Neural-network predictions for materials that may not exist (not simulated directly).

| crystal | symmetry | system | theory | remark | result |
|---|---|---|---|---|---|
| amorphous Zr$_{0.72}$Al$_{0.28}$O$_{x}$ | - | - | ML-r2SCAN+rVV10 | a learned potential made the glass | E$_{form}$ -3.55 eV per atom |
| cubic gallium monophosphide (GaP) | F$\bar{4}$3m | Cr$_\text{Ga}$, at the allowed chemical potentials that minimize its formation energy | ML-r2SCAN with HSE06 band edges | further charges may be stable | formation energy with the Fermi level at midgap 1.50 eV |